ML-r2SCAN+rVV10 with HSE06 band edges gives RuAl(110) on Li3PO4(010) (lithiophosphate structure) a Schottky barrier Φn of 4.10 eV.